Machine-learning estimates for known or invented materials.

| compound | space group | system | functional | result |
|---|---|---|---|---|
| Pd5TlSb | P4/mmm | - | ML-r²SCAN | G 48 GPa |
| Zn$_3$Y$_2$P$_4$ | C2/m, #12 | - | ML-r2SCAN+rVV10 | predicted E$_g$ 0.0 eV |
| Li$_3$Mg$_4$Sn$_2$ | P-3m1, #164 | (11-20) slab | ML-RPBE | RPBE-calculated adsorption energy E$_{ads}$ for CO -0.5 eV |
| monolayer ZrNCl on Ag(111) | - | - | ML-r2SCAN+rVV10 | unrelaxed interfacial cleavage energy 0.4 J/m2 |